Machine-learning estimates, not calculations

When a film of P6/mmm YB2(11-20) on R-3m CuAlO2(01-12) is calculated with estimated r²SCAN+rVV10 (remark: this method failed a lab check: work of separation), the work of separation is 1.3 J/m².
When the Co(0001)/Ga2O3(010) (β-gallia structure) interface is calculated with estimated r²SCAN+rVV10 (remark: this method failed a lab check: a work of adhesion's change between two substrates), the work of separation is 2.1 J/m².
We ran estimated r²SCAN+rVV10 on a film of P6_3mc CdBr2(0001) [4H polytype] on Fm-3m SrTe(100) and found that its work of separation is 0.2 J/m².
We ran estimated r²SCAN+rVV10 on a film of P4_2/nmc Nb4O5(100) on P6_3/mcm Hf5Ge3(10-10) and found that its work of separation is 3.6 J/m².
When a film of C2/c Cu6Sn5(001) on P4/nmm ZrS(001) is calculated with estimated r²SCAN+rVV10, the work of separation is 0.8 J/m².
We ran estimated r²SCAN+rVV10 on a film of P4/mmm BaNb7O9(001) on P6_3/mmc AgCoO2(0001) (remark: this method failed a lab check: work of separation) and found that its work of separation is 1 J/m².
We ran estimated r²SCAN+rVV10 on a film of P2_1/c PrCuS2(001) on P-3m1 HfS2(0001) and found that its work of separation is 0.3 J/m².
When a film of P4/mmm TaRu(101) on Fm-3m Ni(100) is calculated with estimated r²SCAN+rVV10, the work of separation is 4.9 J/m².
We ran estimated r²SCAN+rVV10 on a film of P6_3/mmc Ru(0001) on P2_1/c Ca3WO6(001) (remark: this method failed a lab check: work of separation) and found that its work of separation is 1.4 J/m².
When I4/mmm TiGa3(112) on Pm-3m ErMg(100) is calculated with estimated r²SCAN+rVV10, the work of separation is 2.7 J/m².
We ran estimated r²SCAN+rVV10 on Pm-3m Ni3Si(110) on Fd-3m ZnAl2S4(100) (remark: this method failed a lab check: work of separation) and found that its work of separation is 1.8 J/m².
We ran estimated r²SCAN+rVV10 on a film of P-3m1 Ti2O(10-10) on F-43m GaN(110) (remark: this method failed a lab check: work of separation) and found that its work of separation is 3.5 J/m².
When a film of Pm-3m TiIr3(100) on C2/m Sr2Ru3O10(10-1) is calculated with estimated r²SCAN+rVV10, the work of separation is 4.9 J/m².
When a film of Fm-3m TiC(100) on Fddd TiGe2(111) is calculated with estimated r²SCAN+rVV10, the work of separation is 1.7 J/m².
When R-3m RbLaS2(0001) on R-3m Bi2Te3(0001) is calculated with estimated r²SCAN+rVV10, the work of separation is 0.2 J/m².
We ran estimated r²SCAN+rVV10 on a film of P-3m1 Ta2C(0001) on Fm-3m Ar(100) (remark: this method failed a lab check: work of separation) and found that its work of separation is 0.2 J/m².
When a film of P6/mmm FeSn(0001) on P6_3/mmc ZrNi3(0001) is calculated with estimated r²SCAN+rVV10, the work of separation is 3.8 J/m².
When R-3m CdCl2(0001) on F-43m GaN(111)B is calculated with estimated r²SCAN+rVV10, the work of separation is 0.3 J/m².
When a film of Pnma Nb2C(100) on R-3c Ga2O3(10-11) is calculated with estimated r²SCAN+rVV10 (remark: this method failed a lab check: work of separation), the work of separation is 3.1 J/m².
We ran estimated r²SCAN+rVV10 on a film of Pm-3m ScPd3(110) on I4/mcm Ta2B(001) and found that its work of separation is 4.4 J/m².
When a film of Pm-3m LaMg(100) on P6_3/mmc Cd(10-11) is calculated with estimated r²SCAN+rVV10, the work of separation is 2 J/m².
When a film of I222 Ag2BaSnS4(100) on I-42d AgInSe2(101) is calculated with estimated r²SCAN+rVV10, the work of separation is 0.6 J/m².
When a film of Fm-3m Ni(111) on Im-3m Na(111) is calculated with estimated r²SCAN+rVV10, the work of separation is 1.5 J/m².
We ran estimated r²SCAN+rVV10 on a film of P-3m1 SrMg2N2(0001) on P-6m2 InSe(0001) and found that its work of separation is 0.4 J/m².
We ran estimated r²SCAN+rVV10 on a film of Im-3m Fe(100) on Pm-3n Nb3Pt(100) and found that its work of separation is 4.1 J/m².
When Pm-3m HfIr3(111) on R-3 ScCl3(0001) is calculated with estimated r²SCAN+rVV10 (remark: this method failed a lab check: work of separation), the work of separation is 0.4 J/m².
When a film of Fd-3m NdPt2(110) on Pm-3m TmMg(100) is calculated with estimated r²SCAN+rVV10, the work of separation is 3.7 J/m².
When a film of Im-3m Ra(110) on P6/mmm LaGa2(10-11) is calculated with estimated r²SCAN+rVV10, the work of separation is 1.2 J/m².
When a film of Pm-3m TaIr3(100) on Cmcm KCuO2(010) is calculated with estimated r²SCAN+rVV10 (remark: this method failed a lab check: work of separation), the work of separation is 0.4 J/m².
We ran estimated r²SCAN+rVV10 on a film of I4/mmm TiGa3(001) on Fm-3m RbF(100) (remark: this method failed a lab check: work of separation) and found that its work of separation is 0.5 J/m².
We ran estimated r²SCAN+rVV10 on P4/mbm Nb3Si2(100) on I-42d CuGaS2(101) (remark: this method failed a lab check: work of separation) and found that its work of separation is 2.3 J/m².
We ran estimated r²SCAN+rVV10 on a film of Pm-3m YZn(100) on Pm-3m ZrRh3(100) and found that its work of separation is 4.3 J/m².